Machine-learning estimates, not calculations

Formula, Symmetry, System, Method, Binding energy at E_F = mid-gap [eV]
rutile SnO2, P42/mnm, Mg at a site normally held by Sn in the first coordination shell of substitutional Fe on the Sn site, estimated HSE06, 0.72